crystal, space group, system, theory, result
PuRbS₂, R3̄m, -, ML-r²SCAN+rVV10 shifted to the HSE06 gap, birefringence at 589 nm 0.5
Ga₁₄Sr₁₄O₃₉, P1, -, ML-r²SCAN+U, electron density of states mass 3 m_e
SrBaSi₂Te₂O₁₂, P312, -, ML-r²SCAN, electron mass (along c) 1.0 m_e
RuNbO₄, Fdd2, -, ML-r²SCAN, lead of parallel spins over the best other order -3 meV per magnetic atom
Ru₂K₄OCl₁₀, I4/mmm, temp. 300 K, ML-r²SCAN+rVV10, lattice thermal diffusivity 0.39 mm²/s
Ba8GdYBi6O24, P4/mmm, -, ML-r²SCAN, interband ε2 (0.75 eV) 2.4
NbLiKOF₅, Pna2₁, -, ML-HSE, estimated band gap with spin-orbit coupling 6.6 eV
MoVO₅H, C2/c, -, ML-r²SCAN, electron polaron mass 1.9 m_e
"Bi (0001) [R3̄m] with a MoC (101̄0) [P6̄m2] overlayer, fit 2", -, -, ML-r²SCAN+rVV10, contact potential 1.3 eV
Cs2ScP2S7, P-1, -, ML-r²SCAN+SOC, conduction spin splitting coefficient α 0.000 eV Å
Sr6Zr4Ga15Ag5, P41, -, ML-r²SCAN, reflectance (633 nm) 57 %
MnCaSrSi, Amm2, -, ML-r²SCAN, resistivity times mean free path along best axis 36 ×10⁻¹⁶ Ω m²
Zn₄NiSi₃, P4/mmm, -, ML-r²SCAN, density 5.7 g/cm³
BeCu₂SiS₄, P4̄2m, -, ML-r²SCAN shifted to the HSE06 gap, onset of direct absorption at 1 per μm 2.8 eV
Ni₂MoP₂, P4/mmm, -, ML-r²SCAN, absorption of a small sphere in water (400 to 700 nm) 13 μm²/μm³
Sr3LaBa2O8, Amm2, -, ML-r²SCAN+U, longitudinal sound speed 5.0 km/s